P₂Pt₂Rh₃ (Cmcm, No. 63); ML-r²SCAN+rVV10; states at Fermi level: 0.459 per eV per atom
Fr₂H₃K (Immm, No. 71); ML-r²SCAN+SOC; conduction spin splitting coefficient α: 0.0000 eV Å
BiInMg₆ (P4/mmm, No. 123); ML-DFT (r2SCAN); permittivity at 633 nm (ε1): -20.1
AgSe₂Y (I4₁md, No. 109); ML-r²SCAN shifted to the HSE06 gap; efficiency of an ideal solar cell 0.5 μm thick by direct absorption: 5.9 %